{"compound": "GaAs0.1875Sb0.8125/Ge interface on Si(001)", "method": "ML-HSE06 + spin-orbit coupling", "remark": "this method failed a lab check", "VBO (GaAs0.1875Sb0.8125 relative to Ge) [eV]": 0.34}